Estimated by a model fitted to DFT

TiO2 (I41/amd), Fe migration by the vacancy mechanism, anatase, on Ti's site, paired with a vacancy of Ti, charge -3 by ML-r2SCAN -> migration barrier 2.2 eV
zinc blende SZn, interstitial Br diffusion, +1 charge state by ML-predicted r2SCAN -> migration barrier 0.7 eV
Si (Fd-3m), Ga migration by the interstitial mechanism, diamond-cubic, charge 0 by ML-estimated HSE06 -> migration barrier 1.18 eV
zinc blende AsB, diffusion of B-site Ca via B vacancies, +2 charge state by ML-predicted r2SCAN -> migration barrier 3.53 eV
wurtzite BeO, interstitial Ta diffusion, +3 charge state by surrogate r2SCAN -> migration barrier 2.01 eV
4H-CSi, diffusion of Si-site Ta via Si vacancies, +1 charge state by ML-estimated r2SCAN -> migration barrier 5.66 eV
θ-Al2O3, interstitial Ta diffusion, +3 charge state by ML-predicted r2SCAN -> migration barrier 1.69 eV
rutile GeO2, interstitial Te diffusion, -2 charge state by ML-HSE06 -> migration barrier 1.22 eV
ZrO2 (P42/nmc), As migration by the interstitial mechanism, tetragonal, charge -1 by surrogate HSE06 -> migration barrier 0.88 eV